Rough figures, taken from calculations and perturbed at random

| compound | symmetry | case | functional | remark | result |
|---|---|---|---|---|---|
| monoclinic zirconia | No. 14 | pair made of Ti at the Zr position and Sc at the Zr position | approximate HSE06 | - | transition level below conduction band (0/-1) 4.43 eV |
| rutile SnO2 | P42/mnm | Al on Sn's site next to In on Sn's site | approximate HSE06 | Al_Sn–In_Sn(+2) can rearrange into a lower defect; the host may rearrange around Al_Sn–In_Sn(+2); the host may rearrange around Al_Sn–In_Sn(+1) | transition level below conduction band (+2/+1) 2.5 eV |